ML-GW (G₀W₀@r2SCAN) predicts that NaLi3Si2N4 (I4/mmm) has a predicted VBM–CBM gap of 5.50 eV.

ML-GW (G₀W₀@r2SCAN) gives Ra4U4Zn6Sn9O38 (Fddd) a predicted VBM–CBM gap of 2.26 eV.

ML-HSE gives NH4H2AsO4 (P2_12_12_1) a predicted VBM–CBM gap of 6.11 eV.

ML-HSE predicts that Sr2PdMo3Sb4 (P-4m2) has a predicted VBM–CBM gap of 0.00 eV.

ML-HSE gives ZnSn2Br6 (Cm) a predicted VBM–CBM gap of 3.37 eV.

ML-HSE gives Cd(SeH)Br (C2/m) a predicted VBM–CBM gap of 2.86 eV.

ML-HSE predicts that Ge3SiSe8 (P-42m) has a predicted VBM–CBM gap of 1.21 eV.

ML-HSE predicts that KFCl3 (P1) has a predicted VBM–CBM gap of 3.66 eV.

ML-HSE gives Lu2Zn5Cd5Ga2O16 (P2/m) a predicted VBM–CBM gap of 2.19 eV.

ML-HSE predicts that Ce6Sc5Ga5N16 (P4/mmm) has a predicted VBM–CBM gap of 0.06 eV.

ML-HSE predicts that Rb2Na2ZrTiSe6 (P-1) has a predicted VBM–CBM gap of 1.76 eV.

ML-HSE predicts that As2HPt2Br (Cmm2) has a predicted VBM–CBM gap of 0.53 eV.

ML-HSE predicts that Mo4N3 (P6_3/mmc) has a predicted VBM–CBM gap of 0.00 eV.

ML-HSE gives CaS2O5 (C2/c) a predicted VBM–CBM gap of 4.94 eV.

ML-HSE predicts that Ac2Pu2O7 (Fd-3m) has a predicted VBM–CBM gap of 2.84 eV.

ML-HSE gives Ba4SrCaSe6 (Fddd) a predicted VBM–CBM gap of 2.81 eV.

ML-HSE gives RaIn4S7 (Pc) a predicted VBM–CBM gap of 2.71 eV.

ML-HSE predicts that CaCd2O3 (P-3m1) has a predicted VBM–CBM gap of 2.50 eV.

ML-HSE predicts that Sr2ZnSeO6 (I4/m) has a predicted VBM–CBM gap of 2.58 eV.

ML-HSE gives KNaEu3Cu6F8 (I-42m) a predicted VBM–CBM gap of 0.00 eV.

ML-HSE predicts that CrV23Pr12Sb12 (C2/m) (remark: 4f levels left out) has a predicted VBM–CBM gap of 0.00 eV.

ML-HSE gives Rb3TaMn21VGe8 (P1) a predicted VBM–CBM gap of 0.00 eV.

ML-HSE predicts that LuUGaO6 (P2/m) has a predicted VBM–CBM gap of 3.34 eV.

ML-HSE gives Sr4V2O9 (I2_12_12_1) a predicted VBM–CBM gap of 4.02 eV.